In₀.₈₁₂₅Ga₀.₁₈₇₅As₀.₅₆₂₅P₀.₄₃₇₅/AlAs₁₋ₓSbₓ (x = 0.4375) grown on Si₀.₅Ge₀.₅(110) / ML-HSE06 + SOC (remark: this method failed a lab check) / hole barrier from the first layer into the second -0.09 eV
BaCs₁₂I₁₄ (R-3), interstitial iron (Feᵢ) / an ML model of the study of a defect (r2SCAN, against HSE06's band edges) (remark: further charges may be stable) / defect's formation energy in mid-gap, under the growth that favours it 2.23 eV
FH₂IRb₄ (P2/m) / ML-r2SCAN+rVV10 / electron effective mass 0.57 electron masses
CuInTi (Cmcm) / ML-DFT-r2SCAN / bulk modulus 113 GPa
LiMnO₄ (P2₁/c) / ML-DFT-r2SCAN / electronic permittivity by r2SCAN 3.82
film of AgBr(100) on RbYS₂(11-20), fit 2 / ML-r2SCAN+rVV10 (remark: this method failed a lab check) / work of separation 0.79 J/m²
AsCaCdPSr (P1) / ML-DFT-HSE06 / estimated band gap 1.59 eV
β-Al₀.₂₅In₀.₂₅Ga₁.₅O₃/β-Al₁.₂₅In₀.₅Ga₀.₂₅O₃ grown on β-Al₀.₂₅Ga₁.₇₅O₃(−201) / an ML model of a dielectric-dependent hybrid + SOC (remark: this method failed a lab check) / electron barrier from the first layer into the second 0.50 eV
Pb₃Zn gate on a-Al₂O₃ / ML-DFT-r2SCAN (remark: a learned potential made the glass) / unrelaxed work of separation 0.27 J/m²
amorphous Al60Si35Ti5 oxide / an ML model of a learned potential / density 2.63 g/cm³
amorphous Si67Zr33 oxynitride with 25% N / ML-r2SCAN+rVV10 (remark: a learned potential made the glass) / density 3.50 g/cm³
Pd(111)–MnP-type NiSi(210) interface / ML-r2SCAN+rVV10 (remark: this method failed a lab check) / work of separation 3.96 J/m²
Sn5H9NO3S (P-1) / ML-r2SCAN+rVV10 / hole mass 1.31 m_e
amorphous Al44B39Ca11Si6 oxide / ML-r2SCAN+rVV10 (remark: a learned potential made the glass) / density 2.57 g/cm³
ZnₓMg₁₋ₓSe (x = 0.5625)/InₓAl₁₋ₓP (x = 0.875) grown on GaSb(001) / ML-HSE06 + SOC (remark: this method failed a lab check) / hole barrier from the first layer into the second -0.69 eV
AsPd₂Zn (P4/mmm) / ML-DFT-r2SCAN / formation energy -0.32 eV per atom
Mn₈NbTa₃ (P3m1), (02-21) facet / ML-DFT-r2SCAN / surface energy 2.53 J/m²
amorphous Mo64Bi26Ti10 oxide / ML-r2SCAN+rVV10 (remark: a learned potential made the glass) / Young's modulus 45.6 GPa
ORhGeSi (P21/m) / ML-DFT-r2SCAN / formation energy -1.10 eV per atom
CsGa₂KO₄ (Pbca) / ML-r2SCAN+rVV10 / formation energy -2.07 eV per atom
Cr₆Cs₃O₂₄Pd₂Pt (C2/c) / ML-DFT-r2SCAN (remark: without LO-TO splitting) / highest zone-center phonon 993 cm⁻¹
O₃Sm₂ (Pbca) / ML-DFT-HSE06 (remark: 4f levels left out) / estimated band gap 5.34 eV
K on BAs(110) / ML-DFT-r2SCAN / interface energy 0.11 J/m²
Ga₂InPt₂Sb (I-42d), (110) facet / ML-DFT-r2SCAN / work function 4.54 eV